Provenance: each value below was estimated by a machine-learned model emulating the named method, and none was calculated or measured. Some random noise has been added.

Based on ML-DFT-r2SCAN, the dopant segregation energy (positive if the dopant prefers the semiconductor interior to every interface site) for S occupying one Si site in the interfacial region of Sc$_2$Pt (relaxed from COD 2106085)/Si(111) (remark: an idealized interface) is estimated at -2.5 eV.
The table lists the ML-DFT-HSE06 binding energy E_b (energy cost of separating the pair) for neutral defects for a complex of S at the O position and Ge at the Cu position in cuprite red copper oxide as -0.3 eV.
As for a single Ag interstitial at an interface site in the TiPt$_3$ (relaxed from COD 1539263)/Si(110) stack (remark: an idealized interface), the segregation energy (final minus initial energy as the dopant leaves the semiconductor interior for the best interface site) with ML-DFT-r2SCAN comes out at about -2.5 eV.
Going by ML-DFT-HSE06, the overall binding energy for a complex of one vacancy and one Mg and one Te on adjoining lattice sites in diamond-cubic germanium (Fd-3m, No. 227) (remark: all defects neutral) should be 4.4 eV.
The ML-DFT-HSE06 number for the binding energy (positive if they attract) (between neutral defects) of Mg on Ge's site next to interstitial Fe in zinc-blende SiGe (F-43m, an ordered alloy) is 1.6 eV.
Applied to a film of W(110) on fluorite-structured CaF$_2$(111) with 1.2e15 S atoms per square centimetre at the interface (remark: not checked against measurements), ML-DFT-r2SCAN gives the impurity-modified work of separation as 0.0 J m-2.
Using ML-DFT-HSE06, we find that the binding energy (positive if they attract) (between neutral defects) for a nearest-neighbor C_Si–Fe_Ge pair in zinc-blende Si0.5Ge0.5 (an ordered alloy) is 0.35 eV.
The ML-DFT-HSE06 prediction for the interstitial trapping energy (energy before capture minus energy after, neutral charge states throughout) of the complex formed when an extra Mn atom between lattice sites joins a monovacancy with one Bi substituted in its first shell in diamond cubic Si (Fd-3m) is 2.8 eV.
Using ML-DFT-HSE06, we find that the binding energy of the complex for neutral defects (energy cost of separating the pair) for a S–Li defect pair (S_N–Li_i) in wurtzite aluminum nitride is about 0.7 eV.
Note on an interstitial Ta atom placed at the Pt (fcc)-on-SiGe(110) interface (remark: an idealized interface): dopant segregation energy (positive if the dopant prefers the semiconductor interior to every interface site) with ML-DFT-r2SCAN is -2.4 eV.
Method: ML-DFT-HSE06; property: pair binding energy (isolated defects minus complex) for neutral pair from neutral constituents; structure: the Li_i–Fe_Si complex in diamond cubic silicon; value: 1.8 eV.
Within ML-r2SCAN+rVV10, the relaxed film-substrate work of separation for Au(111) on SrO-terminated cubic perovskite-structured SrTiO$_3$(001) with 3.3 atoms of H per square nanometre trapped beneath the film (remark: this method failed a lab check: a work of adhesion's change between two substrates) comes to 0.8 J m-2.
The ML-DFT-r2SCAN prediction for the interface segregation energy of interstitial Na at the boundary between Ge(110) and a film of Zr$_5$Si$_3$ (Mn5Si3 type) (remark: an idealized interface) is about -2.0 eV.
Within the ML-DFT-r2SCAN approximation, the dopant segregation energy (best interface site relative to the semiconductor interior, negative if the interface is preferred) for the Ag interstitial at the boundary between Si(111) and a film of TiCu$_2$Al (remark: an idealized interface) takes the value -1.7 eV.
System: the O_i defect at the buried interface of Ni$_2$Ga$_3$-covered Si(110) (remark: an idealized interface); functional: ML-DFT-r2SCAN; interfacial segregation energy: about -0.7 eV.
